crystal	symmetry	theory	ε(0)
Mg5ZnSb4	Pm	ML-r2SCAN	28.2
MgCdZn2S4	Pc	ML-r2SCAN	8.0
C27Si27Sn	P1	ML-r2SCAN	10.8
BiInNi2Th2	I-42d	ML-r2SCAN and r2SCAN+rVV10	28.8